ML-DFT-r2SCAN predicts that a (103)-oriented surface of Ga2 Ir5 Y1 (space group No. 71) has a r2SCAN-calculated hydrogen adsorption energy ΔE_H of -0.82 eV. an ML model of the study of adsorption in HSE06 (starting from r²SCAN's structures) gives a (021)-oriented surface of Ca1 Cu1 S3 Y1 (space group No. 63) an E_ads of CO (HSE06) of -0.50 eV. an ML model of the study of adsorption in HSE06+D4 (starting from r²SCAN's structures) gives the (10-10) surface of La3Au2In3 (space group P-62m) a HSE06-D4 adsorption energy of CO of -1.50 eV. ML-BEEF-vdW, on RPBE's structures gives the (121) surface of Li3Zn2In2 (space group Immm) an OOH adsorption energy (BEEF-vdW) of 2.20 eV. ML-RPBE predicts that a (001)-oriented surface of As1 Sn1 Ta1 (space group No. 129) has a DFT-RPBE adsorption energy E_ads of H of 0.08 eV. an ML model of the study of adsorption in HSE06 (starting from r²SCAN's structures) gives a (321)-oriented surface of O4 Ta1 Tl2 (space group No. 139) a HSE06 adsorption energy of H of -0.89 eV. ML-RPBE gives the (10-10) surface of Nb2IrAl3 (space group P63/mmc) a DFT-RPBE adsorption energy E_ads of H of -0.71 eV. ML-RPBE predicts that a (013)-oriented surface of Al2 Au1 Ba1 Mg1 (space group No. 44) has a DFT-RPBE adsorption energy E_ads of S of -2.15 eV.